Within ML-r2SCAN, the (010) surface of Ag2ZnSiTe3S (Cm) is found to have a surface energy of 0.35 J/m².
The (021) surface of Y2Mg3Ag9 (C222) was studied in ML-r2SCAN, where its surface energy equals 1.07 J/m².
A (0001) slab of CuSc2InS4 (R3m, no. 160) was studied in ML-r2SCAN, where its surface energy equals 0.23 J/m².
Within ML-r2SCAN+rVV10, a (001) slab of RaCa2WS4O2 (P4/n, no. 85) is found to have a surface energy of 0.48 J/m².
A (111) slab of Ge2TeS6 (C222_1, no. 20) was studied in ML-r2SCAN+rVV10, where its surface energy equals 0.30 J/m².
A (001) slab of Lu2Cr3Rh3W2O17 (P2_1/m, no. 11) was studied in ML-r2SCAN+rVV10, where its surface energy equals 1.75 J/m².
A (131) slab of La3TaN4 (Cmmm, no. 65) was studied in ML-r2SCAN, where its surface energy equals 0.76 J/m².
Within ML-r2SCAN+rVV10, a (001) slab of Mg7Sb7Ru12Rh4 (P4/nmm, no. 129) is found to have a surface energy of 1.01 J/m².